* DyAs5 [P21/m]: ML-r²SCAN bulk modulus 61 GPa
* TiNbVSn(101) surface [P4/nmm]: ML-r²SCAN work function 4.01 eV
* ML TiS3 on a MoSi2 (110) electrode: ML-r2SCAN+rVV10 with HSE06 band edges (remark: this method failed a lab check) electron Schottky barrier 0.16 eV
* amorphous Se0.5Te0.29Ge0.16Ag0.05: ML-r2SCAN+rVV10 (remark: a learned potential made the glass) volumetric mass density 5.02 g/cm3
* Ni(IO3)2 [P21]: ML-r²SCAN shear modulus G 24.9 GPa
* Cu3TaTe4 (100)/SrO (100) junction: ML-r2SCAN+rVV10 (remark: this method failed a lab check) ideal work of separation 0.77 J m⁻²
* Ni2Te3O8 [C2/c]: ML-r2SCAN+U shear modulus G 35.3 GPa
* CaSc2Pd2 [P4/mbm]: ML-r²SCAN shear modulus G 18.3 GPa